Properties predicted by machine learning for real and hypothetical materials (not calculations).

crystal & symmetry & case & method & result \\
\hline
tetragonal ScLa$_2$Ge$_4$ & #139 & - & ML-r2SCAN & ε$_2$ at 633 nm 17.2 \\
tetragonal V$_2$NbGa & #123 & - & ML-r2SCAN+rVV10 & volume 15.0 Å^3/atom \\
monoclinic SrZnAlF$_7$ & #14 & - & ML-r2SCAN & sound velocity v$_T$ (shear mode) 2.73 km s⁻¹ \\
Ca2 Ga1 Ru1 Si1 & Imm2 & - & ML-r2SCAN & 12 component of the elastic stiffness tensor in Voigt notation 47 GPa \\
orthorhombic CuCo$_6$Al$_5$ & #65 & - & ML-r2SCAN & maximum spin moment within an atomic sphere 0.72 Bohr magnetons \\
CoSn2MnO6 & R3 & at 300 K & ML-r2SCAN+U & frequency at 90% cumulative lattice thermal conductivity 148 cm^-1 \\
CsRbMnBr4 & P21/m & - & ML-r2SCAN+U+rVV10 & energy separation to the next conduction band of the same spin 0.35 eV \\
hexagonal SrRh$_2$Si & #194 & - & ML-r2SCAN & electronic density of states at the Fermi level N(E$_F$) 0.449 per eV per atom \\
rhombohedral CoSiSe$_3$ & #148 & - & ML-r2SCAN+rVV10 & crystallographic density D$_x$ 5.16 g/cm^3 \\
tetragonal BaCa$_2$Co$_3$Ge$_3$O$_{12}$ & #91 & - & ML-r2SCAN+U and HSE06 & maximum thickness-shear-mode (TSM) coupling coefficient k² 0.0 % \\
CaRhF3 & Pm-3m & - & ML-r2SCAN+U shifted to the HSE06 gap & threshold energy for direct absorption of 1 per micrometer 2.82 eV \\
ZnTeO3 & Pnma & - & ML-r2SCAN+rVV10 & crystallographic density D$_x$ 6.45 g/cm^3 \\